Rough figures, taken from calculations and perturbed at random

4H-SiC [P63mc], N_C-V_Si complex by approximate HSE06 (remark: N_C–v_Si can rearrange into a lower defect) => 0/-1 thermodynamic level (from VBM) 1.48 eV